Predictions of a model fitted to DFT for materials that may not exist (not first-principles results)

ML-r2SCAN predicts that Zr₂Y₆LaNaN₁₀ (space group P2₁, #4) has a m_h* of 0.77 m_e.
ML-r²SCAN+rVV10 predicts that 1L SnSe₂ on a Pd (110) electrode has an unrelaxed work of adhesion of 2.33 J/m2.
ML-r2SCAN gives amorphous Si₀.₇₂B₀.₂₂Ca₀.₀₆O₀.₇₃₂N₀.₇₃₂ (remark: a learned potential made the glass) a total dielectric constant (electronic + ionic) of 6.27.
ML-HSE06 gives LaFr₄O₃ (space group R-3m, #166) a predicted energy band gap of 0.00 eV.
ML-r2SCAN predicts that V_Ag× in HgAg₂SiTe₃S (space group Cm, #8) (Ag-rich) has a formation energy E_f of 0.24 eV.
ML-r²SCAN+U and HSE06 predicts that GaNa₂H₂F₈ (space group C2/m, #12) has a static dielectric constant ε_0 of 5.57.
ML-r2SCAN gives Y4Zr12Al11Au (space group Cmm2) a modulus of elasticity in shear of 59 GPa.
an ML model of a learned potential predicts that amorphous Sb₃₂S₆₈ (at.%) has a mass per unit volume of 3.77 g cm⁻³.
ML-r²SCAN+rVV10 gives amorphous (SnO₂)₀.₇₃₁(La₂O₃)₀.₀₇₅(WO₃)₀.₁₂₉(ZrO₂)₀.₀₆₅ (remark: a learned potential made the glass) a Young's modulus of 106 GPa.
ML-HSE06+SOC gives Al0.625Ga0.375As/In0.125Al0.75Ga0.125P on GaAs(001) (remark: this method failed a lab check) a CBO (In₀.₁₂₅Al₀.₇₅Ga₀.₁₂₅P relative to Al₀.₆₂₅Ga₀.₃₇₅As) of -0.45 eV.
ML-r2SCAN predicts that Pt₂ZnIn (space group R-3m, #166) has a bulk resistivity at room temperature of 8.1 μΩ-cm.
ML-r²SCAN+rVV10 gives Sc₆K₃Sb₂NTe₆ (space group P-31m, #162) a ΔH_f of -1.42 eV atom⁻¹.
ML-r²SCAN+rVV10 predicts that amorphous (HfO₂)₀.₈₁(In₂O₃)₀.₁₉ (remark: a learned potential made the glass) has a density (d) of 8.69 g cm⁻³.
ML-HSE06 predicts that Gaᵢ in AlGa₃P₄ (space group Cm, #8) (remark: further charges may be stable) has an ε(+/0) − E_v of 2.27 eV.
ML-r²SCAN+rVV10 with HSE06 band edges predicts that C2/c Ba2ZnO3(001) on Fm-3m Xe(111) has a VBO (Ba₂ZnO₃ relative to Xe) of 2.84 eV.
ML-HSE06+SOC predicts that In₀.₂₅Ga₀.₇₅As₀.₄₃₇₅P₀.₅₆₂₅/GaP on a (001) GaAs substrate (remark: this method failed a lab check) has a VBO (In₀.₂₅Ga₀.₇₅As₀.₄₃₇₅P₀.₅₆₂₅ relative to GaP) of 0.06 eV.
ML-r2SCAN predicts that Ca₂NiY₃ (space group Pnma, #62) has a predicted energy band gap of 0.00 eV.
ML-r²SCAN+rVV10 with HSE06 band edges predicts that Rh (111) in contact with MgSiN₂ (010) has a Schottky barrier to the conduction band of 3.20 eV.
ML-r²SCAN+rVV10 predicts that amorphous Ga₃₃In₅Se₆₂ (at.%) (remark: a learned potential made the glass) has a density (d) of 4.83 g cm⁻³.
ML-r²SCAN+rVV10 with HSE06 band edges predicts that Na(110) on SrO-ended SrTiO3(001) (cubic perovskite structure) has a Schottky barrier to the conduction band of 0.29 eV.
ML-r²SCAN+rVV10 predicts that AlB2-type YSi₂ (10-11) on a tetragonal Rb₂HgO₂ (001) substrate (remark: this method failed a lab check) has an interfacial work of separation of 0.25 J/m2.
ML-r2SCAN gives the a-ZrO₂/crystalline Nb₃TiC₄ interface (remark: a learned potential made the glass) an unrelaxed W_sep of 1.66 J/m2.
ML-r2SCAN gives the (010) facet of Cr₂CuSe₄ (space group C2/m, #12) a surface energy γ of 0.56 J/m2.
ML-r2SCAN predicts that YbCa₃N₂I₂ (space group P3m1, #156) has a conduction-band effective mass of 0.79 m_e.
ML-r²SCANh gives LiNbO3-type magnesium metastannate an optical permittivity ε_opt of 3.62.
ML-r²SCAN with hybrid band edges predicts that an a-Dy₂O₃ gate dielectric on 1L WSe₂ (remark: a learned potential made the glass; this method failed a lab check; 4f levels left out) has an electron tunneling barrier of 2.51 eV.
ML-r²SCAN+rVV10 gives the (112) facet of Sn₂Y (space group Cmce, #64) a work function φ of 3.98 eV.
ML-r²SCAN+rVV10 predicts that Th₃BaAs₄ (space group R-3m, #166) has a modulus of elasticity in shear of 44.5 GPa.
ML-HSE06 gives C₇H₈ClNTe₃S (space group Cc, #9) a predicted energy band gap of 2.09 eV.
ML-r²SCAN with hybrid band edges gives an a-Ho₀.₆Ti₀.₄O₁.₇ gate dielectric on GaN (remark: a learned potential made the glass; this method failed a lab check; 4f levels left out) an electron tunneling barrier of 1.20 eV.
ML-r2SCAN gives PdSrBaO₃ (space group Imm2, #44) a m_h* of 1.97 m_e.
ML-HSE06 gives Bi₂BaS₆ (space group Fddd, #70) an optical permittivity ε_opt of 7.18.